Estimates, from a fitted model

For each compound: ML-estimated Debye temperature [K]; ML-estimated elastic modulus [GPa]; ML-estimated thermal conductivity [W/(m K)]
CaBiPt = 190, 80, 13.6
Zr4Hg2S = 230, 133, 2.92
CsCoPO5 = 270, 46.3, 2.22
BaTe2O5 = 230, 49.8, 1.38
LuAl2Au4 = 200, 102, 18.7
Fm-3m Cd2Pb = 120, 29.8, 27.6
Mo0.96Re0.04 = 450, 329, 110
LaSr0.1Ba0.9ZnO4 = 360, 132, 1.74
Pt0.9Mn0.1 = 250, 209, 40.3
EuNi12Cd6 = 300, 139, 22.2
Li2Tl = 210, 36.9, 29.4
Pd0.25Os0.75 (Fm-3m, No. 225) = 410, 463, 71
Pb0.41Sn0.59Se0.7Te0.3 = 190, 60, 0.73
AlErNd4O9 = 400, 155, 2.11
Ge0.9396Si0.1044O0.904Pt0.048 = 350, 82, 2.85
Nb0.19Zr0.81 = 200, 68, 13.5
LuSnPd4 = 230, 126, 13.6
Sn0.95O0.05 = 180, 48.8, 22.8
LiNi6P4 = 390, 157, 15.9
YSi3Ir (Cmmm, No. 65) = 380, 173, 20.8
Na5Ga16Pt10 = 250, 104, 25.0
Sr3Lu2O5S (P4/mmm, No. 123) = 330, 127, 2.36
Ba3Ta2CuO9 = 370, 182, 2.54
PrLuC2 = 320, 134, 10.6
Eu0.9Sc0.1 = 130, 21.4, 1.26
CdSnN2 = 360, 143, 29.4
LaCu0.4Se0.8Te1.2 = 230, 73, 1.43
NPdGe = 380, 180, 12.9
ScNb2Mo (Im-3m, No. 229) = 300, 124, 32.4
Rb4Sm2Ge3S11 = 210, 34.5, 0.78
TaGaPd2 = 190, 106, 10.0
ScMg2Sn = 370, 99, 43.0